Estimated by a model fitted to DFT

Pm-3m ErMg(100) on R-3m B6O(10-11)
functional: ML-r2SCAN+rVV10
remark: this method failed a lab check: work of separation
work of separation per unit area: 3.97 J m⁻²

LaPt₂ (111) grown on AuSn₄ (010)
functional: ML-r2SCAN+rVV10
work of separation per unit area: 2.26 J m⁻²

Pd₄Se (100) grown on Al₄C₃ (0001)
functional: ML-r2SCAN+rVV10
remark: this method failed a lab check: work of separation
work of separation per unit area: 2.3 J m⁻²

CoSi₂ (110) grown on LaRh₂ (111)
functional: ML-r2SCAN+rVV10
work of separation per unit area: 3.09 J m⁻²

film of Pd (001) on Mo₅Si₃ (101)
functional: ML-r2SCAN+rVV10
remark: this method has passed no lab check, and failed one on pairs that react
interface separation energy: 4.3 J m⁻²

P6/mmm NbAu2(10-10) on Pnma MoO3(100)
functional: ML-r2SCAN+rVV10
remark: this method failed a lab check: work of separation
work of separation per unit area: 2.82 J m⁻²

V₃Sb (110) grown on YGa₂ (112̄0)
functional: ML-r2SCAN+rVV10
work of separation per unit area: 3.69 J m⁻²

Ba₂PbO₄ (001) grown on tetragonal ZrO₂ (100)
functional: ML-r2SCAN+rVV10
work of separation per unit area: 1.35 J m⁻²

PtTe₂ (0001) grown on MnPt (110)
functional: ML-r2SCAN+rVV10
work of separation per unit area: 1.69 J m⁻²

film of TiAl (101) on ThO₂ (111)
functional: ML-r2SCAN+rVV10
remark: this method failed a lab check: a work of adhesion's change between two substrates
interface separation energy: 1.25 J m⁻²

R-3m NaLuS2(10-14) on Cmcm AgCuS(010)
functional: ML-r2SCAN+rVV10
work of separation per unit area: 0.52 J m⁻²

MgPd (100) grown on CoSi (111)
functional: ML-r2SCAN+rVV10
work of separation per unit area: 3.37 J m⁻²